| formula | symmetry | case | method | result |
|---|---|---|---|---|
| Ni27CdSi26 | Pm-3m | (2 1 1) surface | ML-r²SCAN | electron work function 4.75 eV |
| CaCo(BO3)2 | R-3 | - | ML-r²SCAN | shear modulus G 69 GPa |
| KScGeCl6 | P-31c | temperature: 300 | ML-r²SCAN+rVV10 | mean κ_lat at 300 K with no phonon–isotope scattering (r2SCAN phonon BTE) 0.68 W/m-K |
| Ni2TiO4 | Fd-3m | neutral O vacancy defect (Vac_O), O-rich | ML-r²SCAN+U | ΔEf 5.61 eV |